Estimates, from a fitted model

Each compound, then its ML-estimated bulk modulus [gigapascals]
Sr(KO)$_2$, 46.6
In$_{0.4959}$Al$_{0.0431}$Nb$_3$Te$_4$, 73
VFe2, 203
LuO$_{12}$, 18.1
GdZn$_4$Al$_8$, 84
Yb$_2$SnPt$_2$, 111
Eu2ZnAs2, 52
Cs$_2$ReBr$_6$, 12.8